{"compound": "ZnCrF5", "space_group": "P21/c", "system": "at 300 K", "method": "ML-r2SCAN+U", "median speed (heat carriers) [km/s]": 2.56}
{"compound": "Ni4O(AsO4)2", "space_group": "Pnma", "system": "absolute temperature 300 K", "method": "ML-DFT (r2SCAN)", "median speed (heat carriers) [km/s]": 3.23}
{"compound": "Ca2ZnCd4CuSe8", "space_group": "P-1", "system": "absolute temperature 300 K", "method": "ML-r2SCAN+rVV10", "median speed (heat carriers) [km/s]": 1.56}
{"compound": "Bi15ScO24", "space_group": "C2", "system": "at 300 K", "method": "ML-DFT (r2SCAN)", "median speed (heat carriers) [km/s]": 1.56}
{"compound": "FeSc2Al2O6N", "space_group": "P63mc", "system": "absolute temperature 300 K", "method": "ML-r2SCAN+U", "median speed (heat carriers) [km/s]": 4.53}
{"compound": "MgRh2S4", "space_group": "Fd-3m", "system": "absolute temperature 300 K", "method": "ML-DFT (r2SCAN)", "median speed (heat carriers) [km/s]": 3.00}
{"compound": "scheelite-type europium orthovanadate", "system": "absolute temperature 300 K", "method": "ML-DFT (r2SCAN)", "median speed (heat carriers) [km/s]": 2.88}
{"compound": "C5H11MnNO6", "space_group": "Cc", "system": "absolute temperature 300 K", "method": "ML-r2SCAN+U", "median speed (heat carriers) [km/s]": 2.29}
{"compound": "Al2SiSnGe2O9", "space_group": "P-1", "system": "absolute temperature 300 K", "method": "ML-DFT (r2SCAN)", "median speed (heat carriers) [km/s]": 3.03}
{"compound": "Sr3SnNb8O24", "space_group": "C2", "system": "at 300 K", "method": "ML-DFT (r2SCAN)", "median speed (heat carriers) [km/s]": 2.42}
{"compound": "ordered ZnHf0.5Ti0.5N2", "space_group": "P3m1", "system": "absolute temperature 300 K", "method": "ML-DFT (r2SCAN)", "median speed (heat carriers) [km/s]": 3.28}
{"compound": "Pb2CaF6", "space_group": "P3m1", "system": "at 300 K", "method": "ML-DFT (r2SCAN)", "median speed (heat carriers) [km/s]": 1.76}
{"compound": "(H3O)2KCoF6", "space_group": "Pa-3", "system": "absolute temperature 300 K", "method": "ML-DFT (r2SCAN)", "median speed (heat carriers) [km/s]": 2.11}
{"compound": "Al2In2SiSnS2", "space_group": "P-6m2", "system": "at 300 K", "method": "ML-DFT (r2SCAN)", "median speed (heat carriers) [km/s]": 2.10}
{"compound": "NiAlFeO4", "space_group": "Imma", "system": "absolute temperature 300 K", "method": "ML-r2SCAN+U", "median speed (heat carriers) [km/s]": 4.37}
{"compound": "LiSiAlO4", "space_group": "I-4", "system": "absolute temperature 300 K", "method": "ML-DFT (r2SCAN)", "median speed (heat carriers) [km/s]": 4.27}
{"compound": "Mg6V2CoSe7S3", "space_group": "Pbcm", "system": "absolute temperature 300 K", "method": "ML-DFT (r2SCAN)", "median speed (heat carriers) [km/s]": 2.71}
{"compound": "MgMnCr4Te8", "space_group": "F-43m", "system": "at 300 K", "method": "ML-r2SCAN+rVV10", "median speed (heat carriers) [km/s]": 1.89}
{"compound": "Ta2S5", "space_group": "Cm", "system": "at 300 K", "method": "ML-DFT (r2SCAN)", "median speed (heat carriers) [km/s]": 2.40}
{"compound": "HfNp4NiO13", "space_group": "I4/mmm", "system": "at 300 K", "method": "ML-r2SCAN+rVV10", "median speed (heat carriers) [km/s]": 2.63}
{"compound": "Hf2Pd2InAs", "space_group": "I-42d", "system": "absolute temperature 300 K", "method": "ML-DFT (r2SCAN)", "median speed (heat carriers) [km/s]": 2.23}
{"compound": "Cu2HgSiTe4", "space_group": "P-1", "system": "absolute temperature 300 K", "method": "ML-DFT (r2SCAN)", "median speed (heat carriers) [km/s]": 1.62}
{"compound": "MgSi2Se5", "space_group": "Pbcn", "system": "at 300 K", "method": "ML-DFT (r2SCAN)", "median speed (heat carriers) [km/s]": 1.83}
{"compound": "PmBO3", "space_group": "P-1", "system": "absolute temperature 300 K", "method": "ML-DFT (r2SCAN)", "median speed (heat carriers) [km/s]": 2.83}